Task: estimate the ML-r2SCAN result for the (100) surface of Mg2IrP [Amm2].
Answer: work function 3.46 eV